Estimated by a model fitted to DFT

surrogate DFT-HSE06 run on 2H-MoS2, defect pair of substitutional Mg on the Mo site and substitutional Ta on the Mo site finished: binding energy Eb (positive = bound) for Mg_{Mo}′ + Ta_{Mo}′ ⇌ (Mg_{Mo}-Ta_{Mo})′′ = -0.27 eV
surrogate DFT-HSE06 run on alpha-quartz SiO2 in #154, defect pair of substitutional Hf on the Si site and substitutional Sc on the Si site finished: binding energy Eb (positive = bound) for Hf_{Si}^{×} + Sc_{Si}′ ⇌ (Hf_{Si}-Sc_{Si})′ = -0.19 eV